Neural-network predictions for known or invented materials (not first-principles results):

| Compound | Symmetry | Theory | ωp,min [eV] |
|---|---|---|---|
| InRh4Ba2Ge3 | P-4m2 | ML-DFT (r2SCAN) | 2.7 |
| TiAgCu4Ge2 | R-3m | ML-DFT (r2SCAN) | 3.3 |
| Ba2TlBi2 | Immm | ML-DFT (r2SCAN) | 1.2 |
| PtCrZnO3 | P3m1 | ML-r²SCAN+U | 0.2 |
| In3CoP2 | Ibam | ML-DFT (r2SCAN) | 1.9 |
| MoReIn2C4 | P-6m2 | ML-DFT (r2SCAN) | 1.5 |
| Al8LaY3 | P3m1 | ML-DFT (r2SCAN) | 3.2 |
| W2Hf3Si4 | C2/m | ML-DFT (r2SCAN) | 2.5 |
| Co4GaTi5 | P4/mmm | ML-DFT (r2SCAN) | 2.1 |
| VMnNa2Se4 | I-42m | ML-r²SCAN+rVV10 | 0.5 |
| BiMg3La4N3 | P-42m | ML-DFT (r2SCAN) | 1.3 |
| Zn9Al6Ti5Ca | C2/m | ML-DFT (r2SCAN) | 2.0 |
| AlZn2Pt5 | Pbam | ML-DFT (r2SCAN) | 3.5 |
| ZnRhCa | Cmcm | ML-r²SCAN+rVV10 | 3.4 |
| NiPd9In2 | Pmmn | ML-DFT (r2SCAN) | 3.0 |
| BaFe2As4 | I4/mmm | ML-DFT (r2SCAN) | 1.8 |
| ScRu3Ga2 | Cmmm | ML-DFT (r2SCAN) | 4.0 |
| Pd2Mg | P6/mmm | ML-DFT (r2SCAN) | 5.0 |
| CuInZnGe6As | P21/m | ML-DFT (r2SCAN) | 1.3 |
| Pt2CuPd | C2/m | ML-DFT (r2SCAN) | 4.8 |
| TiAg3 | P63/mmc | ML-DFT (r2SCAN) | 2.9 |
| Ti2CaTe5 | P2/c | ML-DFT (r2SCAN) | 0.7 |
| Fe4V3Ti2Zr9Te30 | R-3m | ML-r²SCAN+rVV10 | 0.6 |
| PtAg2Li2Pd2 | C2/m | ML-DFT (r2SCAN) | 3.6 |
| Cr2PaB6 | Immm | ML-DFT (r2SCAN) | 2.9 |
| GaY8P3Se4 | R-3m | ML-DFT (r2SCAN) | 3.1 |
| AlInZn2La | I-4m2 | ML-DFT (r2SCAN) | 3.6 |
| AlGa3Sr2 | P3m1 | ML-DFT (r2SCAN) | 1.9 |
| Na3ZnC2 | P63/mmc | ML-DFT (r2SCAN) | 1.0 |
| Ta4Y4Mo3 | C2/m | ML-DFT (r2SCAN) | 2.1 |
| CuIrBa2 | R-3m | ML-DFT (r2SCAN) | 1.7 |
| Ca2Pd2Pt2As3 | I-4m2 | ML-DFT (r2SCAN) | 2.2 |